Output of a DFT surrogate for materials that may not exist (not simulated directly)

tin sulfide Sn5S2 (C2/c), (510) facet; ML-r2SCAN+rVV10; work function 4.26 eV
Ru (P6_3/mmc), dilute limit of Ba doping; ML-r2SCAN; heat of solution from its element 6.11 eV
YIn on ZnO(0001); ML-r2SCAN; interface energy -5.52 J/m²
BaSc3As3P15 (P2_1/m); ML-r2SCAN; bulk modulus 55 GPa
Ti-Rh-Ir-Ni compound TiRhIrNi (F-43m); ML-r2SCAN; predicted band gap 0.00 eV
ML ZrSe2 in contact with Fe(110); ML-r2SCAN+rVV10; unrelaxed work of separation 1.62 J/m²
SbSeCl (P3m1), at 300 K; ML-r2SCAN+rVV10; isotopically pure lattice thermal conductivity 2.21 W/(m K)
Li3Ag2AuGa6O12 (P-31m), Zn on Ga's site; an ML model of the study of a defect (r2SCAN, against HSE06's band edges) (remark: further charges may be stable); defect's formation energy in mid-gap, under the growth that favours it -0.11 eV
interface of Ge with Hg0.375Zn0.625S0.6875Se0.3125, (001) orientation, at the in-plane lattice constant of GaAs; ML-HSE06 + SOC (remark: this method failed a lab check); electron barrier from the first layer into the second -0.49 eV
Mg-Ni-Al compound Mg2Ni3Al (Cmmm), (201) facet; ML-r2SCAN; work function 4.24 eV
cadmium hafnium oxide Cd3Hf2O7 (Cmc2_1); ML-r2SCAN; formation energy -2.49 eV per atom
a-Hf-Zr-Al-O-N (cation ratio Hf:Zr:Al = 75:19:6, N/(N+O) = 0.25); ML-r2SCAN+rVV10 (remark: a learned potential made the glass); density 8.74 g/cm³
Sr7Y8ScMnAu7Se24 (C2/m); ML-DD-r2SCANH with spin-orbit coupling; predicted band gap 1.87 eV
Zr-Sn-Ba compound ZrSn8Ba2 (Immm); ML-r2SCAN; plasma frequency 3.76 eV
Ag2ZnSiO4(010) covered by LuPd(111); ML-r2SCAN+rVV10 (remark: this method failed a lab check); work of separation 3.37 J/m²
interface of In0.8125Ga0.1875As0.3125P0.6875 with GaAsSb (Sb content 50%), (001) orientation, at the in-plane lattice constant of InP; ML-HSE06 + SOC (remark: this method failed a lab check); hole barrier from the first layer into the second -0.63 eV
LaSiBr (P-3m1); ML-HSE06; predicted band gap 0.00 eV
cadmium gold selenide CdAuSe2 (P-1); ML-HSEsol; static dielectric constant 16.5
Mg2Ti5Mn5Co2Ge3Rh3 (P-1); ML-HSE06; predicted band gap 0.00 eV
a-SiBaBOx (Si:Ba:B = 67:22:11); ML-r2SCAN+rVV10 (remark: a learned potential made the glass); formation energy -3.03 eV/atom
sodium chloride NaCl2 (I4_1/a); ML-r2SCAN+rVV10; formation energy -1.41 eV per atom
niobium ruthenium aluminum silicide Nb2Ru5AlSi2 (P4/mbm), (100) facet; ML-r2SCAN; surface energy 2.70 J/m²
HfAl on amorphous Al2O3; ML-r2SCAN (remark: a learned potential made the glass); unrelaxed work of separation 2.25 J/m²
scandium copper gallium germanide Sc2CuGaGe2 (Imm2); ML-r2SCAN; predicted band gap 0.00 eV
holmium tantalum oxide HoTaO4 (C2/c), Ce_Ta defect; ML-DD-RSH-CAM (remark: further charges may be stable; 4f levels left out); transition level above valence band (+1/0) 1.53 eV
tin thorium oxide SnTh3O8 (R-3m), (10-14) facet; ML-r2SCAN; ionization energy 6.15 eV
FeOBr (P3m1), (01-14) surface; ML-r2SCAN+U+rVV10; surface energy 0.36 J/m²
a-AlZrLaOx (Al:Zr:La = 39:34:27); ML-r2SCAN with HSE06's shift (remark: a learned potential made the glass; this method failed a lab check); predicted Tauc gap 5.47 eV
sodium cobalt oxide NaCoO2 (P4/nmm); ML-r2SCAN+U (remark: without LO-TO splitting); highest zone-center phonon 702 cm⁻¹
Ga (P6_3/mmc), dilute limit of Sn doping; ML-r2SCAN; heat of solution from its element 0.70 eV
Ta2Ni contact on CdTe(110); ML-r2SCAN; interface energy 1.12 J/m²
strontium titanium oxide Sr4TiO6 (C2/c), (010) facet; ML-r2SCAN; ionization energy 3.37 eV